README: all listed values are machine-learned estimates of what the stated method would give and should not be cited as calculations or measurements. Some random noise has been added.

The ML-estimated HSE06 functional places the pairing energy (isolated neutral defects minus neutral pair, positive if bound) for the Zn-on-Ga substitution paired with Ru occupying one Ga site at nearest-neighbour distance in GaSb (F-43m) at 0.1 eV.
The ML-estimated HSE06 pairwise binding energy for an adsorbed Mn atom with a single P atom replacing S as its nearest neighbour in monolayer WS2 (remark: all defects neutral) is 2.6 eV.
For the pair binding energy (energy of the isolated neutral defects minus that of the neutral pair) of monolayer MoSe2 containing an adsorbed Hf atom and substitutional Ca on the Mo site as nearest neighbours, ML-estimated HSE06 yields 4.4 eV.
The table lists the ML-estimated HSE06 binding energy (energy released when two neutral defects form a neutral pair) for the first-neighbour pair formed by Sb on the O sublattice and interstitial Zn in monoclinic ZrO2 as about 1.9 eV.
For a layer of Mg(0001) on a substrate of Mo2C(111) (ζ-Fe2N structure) with 9.2 atoms of N per square nanometre sandwiched between them (remark: this method has passed no lab check, and failed one on pairs that react), we find the ML-estimated r2SCAN+rVV10 relaxed separation work to be about 3.1 J/m².
The ML-estimated r2SCAN+rVV10 data give the interfacial work of separation for Cu3Au(111)/Co-ended CoSi(111) (FeSi structure) with 3/4 ML of Al between film and substrate (remark: this method has passed no lab check, and failed one on pairs that react) as about 2.9 J/m².
Method: ML-estimated HSE06; property: neutral-state binding energy; structure: a defect pair in SrTiO3 with a single W atom replacing Ti next to a vacant O site; value: 0.8 eV.
The predicted neutral-pair binding energy for interstitial Hf paired with one Hf atom in an interstitial position at nearest-neighbour distance in θ-Al2O3, using ML-estimated HSE06, is about -0.11 eV.
With exchange and correlation described by ML-estimated r2SCAN+rVV10, the impurity-modified work of separation for Ni(001) bonded to rutile-type RuO2(110) with 2.6e14 S atoms per square centimetre in between (remark: this method has passed no lab check, and failed one on pairs that react) is about 1.8 J/m².
Density functional theory with ML-estimated r2SCAN puts the work of separation after relaxation for the Pd(111)/orthorhombic perovskite-type SrSnO3(001) interface after the addition of 10.8 atoms/nm² of H (remark: not checked against measurements) at 0.74 J/m2.
At the ML-estimated r2SCAN+rVV10 level, the work of separation after relaxation for the CuAu(101)/MoO2(-101) (tugarinovite structure) interface with Ti at a dose of 1.0e15 cm^-2 (remark: this method has passed no lab check, and failed one on pairs that react) is 2.4 J/m2.
The ML-estimated r2SCAN functional places the relaxed interfacial work of separation for an interface holding 8.8e14 S atoms per square centimetre between Ti(0001) and WC-ended ζ-Fe2N-type W2C(110) (remark: not checked against measurements) at 2.68 J/m².
For an interstitial Cr atom directly beside an extra Fe atom between lattice sites in germanium (remark: all defects neutral), the ML-estimated HSE06 binding energy is 1.7 eV.
